A machine-learned model estimated all of the following values to approximate the stated functional; they are not calculations or measurements. Some random noise has been added.

Evaluating the neutral binding energy (referenced to the two isolated neutral defects, positive if pairing is favoured) for a pair of adjacent defects in SrTiO3 (I4/mcm) comprising Bi substituting for O and a single W atom replacing Sr with ML-estimated HSE06 gives 4.97 eV.
Density functional theory with ML-estimated HSE06 puts the binding energy (neutral pair relative to its separate neutral parts, positive if bound) for Co at an interstitial site and Cu on the Ti sublattice in adjacent positions in the rutile TiO2 lattice at about 4.1 eV.
The ML-estimated HSE06 neutral binding energy (referenced to the two isolated neutral defects, positive if pairing is favoured) for the nearest-neighbour pair of a single Zn adatom and an added Nb atom on top of the layer in monolayer WSe2 is 0.9 eV.
For Al on the Zn sublattice and Sc at a site normally held by Zn on neighbouring sites in zinc-blende ZnTe (remark: all defects neutral), we find the ML-estimated HSE06 pair binding energy to be 0.8 eV.
When the S_i defect with Au on the Ga sublattice as its nearest neighbour in β-Ga2O3 is treated with ML-estimated HSE06, the neutral-pair binding energy is about 2.5 eV.
The entry for an extra Hf atom on the monolayer next to one Na atom in place of a host Mo atom in monolayer MoS2 records the ML-estimated HSE06 defect binding energy (pair and separate parts all uncharged, positive means bound) as 7.1 eV.
The ML-estimated HSE06 defect-defect binding energy for one B atom in an interstitial position as a nearest neighbour of Si substituting for As in AlAs (F-43m) (remark: all defects neutral) is 2.5 eV.
The predicted defect binding energy (pair and separate parts all uncharged, positive means bound) for substitutional S on the O site adjacent to a single O interstitial in ZnO, using ML-estimated HSE06, is about 0.25 eV.
Checked the ML-estimated HSE06 pair binding energy for the nearest-neighbour pair of the As_Se substitutional defect and the Bi-on-W substitution in WSe2 (P63/mmc) (remark: all defects neutral) and got 0.1 eV.
Within ML-estimated HSE06, the defect-pair binding energy for the 1NN complex of P substituting for O with one H atom in an interstitial position in Ga2O3 (C2/m) (remark: all defects neutral) comes to 1.4 eV.
Result for the N_i defect directly beside one Hf atom in an interstitial position in wurtzite GaN, ML-estimated HSE06 level, pair binding energy (neutral charge states, negative if unbound): 3.1 eV.
